Surrogate-model predictions for materials that may not exist.

Rb₃Ag₂ZnCl₉ [P3̄m1, no. 164] was studied in ML-r2SCAN+rVV10, where its interband ε2 (0.75 eV) equals 9.0.
Within ML-r2SCAN+rVV10, Y₂GeSe [P4̄2m, no. 111] is found to have a permittivity at 633 nm (ε1) of 5.6.
Mg₄Ta₂Si₃C₃ [Imm2, no. 44] was studied in ML-r²SCAN, where its unscreened plasma energy of free electrons equals 3.66 eV.
Within ML-r²SCAN, MnPd₇As₂ [I4/mmm, no. 139] is found to have a Poisson ratio of 0.361.
Within ML-r²SCAN, TiAuCu₂ [Cmcm, no. 63] is found to have a permittivity at 633 nm (ε2) of 21.3.
Au₂PN [Pmma, no. 51] was studied in ML-r²SCAN, where its Young's modulus equals 71 GPa.
Within ML-r²SCAN, Mn₃Ga₁₀ [P6₃/mmc, no. 194] is found to have a largest spin moment within a sphere of 2.91 μB.
Within ML-r²SCAN, ordered Na₁.₅Li₀.₅Sb₂PdO₇ [C2/c, no. 15] (at 300 K) is found to have a median lifetime (heat carriers) of 10.4 ps.
Within ML-r²SCAN, LaPt₂AlSi [P4/nmm, no. 129] is found to have an interband ε2 (2 eV) of 10.2.
Within ML-r2SCAN+rVV10, Ba₃LuInS₆ [R3̄c, no. 167] is found to have a distance to the next conduction band of 0.20 eV.
Sc₂IrSi₂ [C2/m, no. 12] was studied in ML-r²SCAN, where its rms Fermi velocity equals 3.07 ×10⁵ m/s.
cubic perovskite RbCaH₃ was studied in ML-r²SCAN, where its hole polaron binding equals 417 meV.